{"compound": "MgIr2 contact to AlGaAs2(001)", "method": "ML-r2SCAN with HSE06 band edges", "remark": "this method failed a lab check", "electron barrier height [eV]": 0.82}
{"compound": "SbP2O6F", "space_group": "C2/c", "system": "Se on P's site", "method": "ML-r2SCAN with HSE06 band edges", "remark": "further charges may be stable", "donor level (+1/0) above Ev [eV]": 2.49}